Q: What does ML-r²SCAN give for SrAs2O4 (space group P42/mbc)?
A: The static dielectric constant is 8.